Estimates, from a fitted model

# ML-estimated highest phonon frequency [cm⁻¹]; ML-estimated room-temperature thermal conductivity [W/(cm K)]; ML-estimated formation energy [eV/atom]; ML-estimated temperature of fusion [K]
Ba2P3, 430 0.0128 -1.1 1453
LuLiO3, 760 0.0328 -2.7 1542
Eu2Mn2O7, 660 0.0405 -2.7 1925
Y2.96Nb0.04Ge, 190 0.0184 -0.61 1835
Ir0.8Cr0.2O2, 790 0.479 -1.1 1734
CaIr0.94Pt0.06O3, 680 0.0417 -1.9 1728
RbAl2AgTe4 (P2_1/c), 340 0.0068 -0.70 1026
ordered Rb0.5Li0.5H, 920 0.0287 -0.33 730
LaGe6, 240 0.179 -0.28 935
CaIr0.4Pt0.6O3, 670 0.0453 -1.9 1696
LiSeSiN, 900 0.071 -1.1 1300
SbO, 560 0.0354 -1.2 1057
cesium zinc trifluoride, 410 0.0201 -2.9 991
Cs2KBiBr6, 180 0.00308 -1.5 912
Nb2.2Ge1.8, 330 0.098 -0.51 2124
ordered Ba0.5Sr0.5TeS4 (I4_1/a), 400 0.0086 -0.8 931